Approximate values from a learned model for possibly hypothetical materials (not simulated directly):

CaBeSn₃O₈ [R3̄m]
functional: ML-HSE06
formation energy: -2.00 eV/atom

BaLa₂Ru [R3m]
functional: ML-r²SCAN
formation energy: -0.15 eV/atom

Ga₂S₃ (gallium(III) sulfide) [Pnma]
functional: ML-r²SCAN+rVV10
formation energy: -0.80 eV/atom

Tb₅YN₄ [P2/c]
functional: ML-r²SCAN
formation energy: -1.52 eV/atom

SbMg₂Se₃F [P4/mmm]
functional: ML-r²SCAN+rVV10
formation energy: -1.45 eV/atom

Y6Rh2Bi [Immm]
functional: ML-r²SCAN
formation energy: -0.66 eV/atom

NbZnCoNiSnF12 [P21]
functional: ML-r²SCAN+U
formation energy: -2.69 eV/atom

CaBi₁₂As₂O₂₄ [P2₁]
functional: ML-r²SCAN+rVV10
formation energy: -1.47 eV/atom

ScBAs₂Se [Pnma]
functional: ML-r²SCAN
formation energy: -0.72 eV/atom

NbCuFe2 [P4/mmm]
functional: ML-r²SCAN
formation energy: 0.13 eV/atom

InMo₆O₈ [R3̄]
functional: ML-r²SCAN
formation energy: -1.61 eV/atom

Ba₇Ga₂TeO₁₃ [I2₁3]
functional: ML-r²SCAN+rVV10
formation energy: -2.61 eV/atom